Estimates, from a fitted model

compound | ML-estimated longitudinal speed of sound [m/s]
Be₂ZnSi₆Sn₂Te₁₁: 3200
Ag₉MgGeSb₅: 3300
Be2.99Y0.01Sb2: 4800
SnNiFe₂: 4900
Zr₁.₁₂Ir₀.₉₈Ge₀.₀₉Sb₀.₈₁: 4700
LaGeS₃: 4300
MgCo₄Ca: 5225
Ti0.05Hf0.95: 3700